compound; space group; system; functional; result
YbMgGe; P-62m; -; ML-r2SCAN; estimated E_gap 0.00 eV
Ba2TiO4 (barium orthotitanate); Pbam; temperature: 300; ML-r2SCAN+rVV10; κL (avg., isotopically pure, 300 K, r2SCAN-BTE) 2.26 W m-1 K-1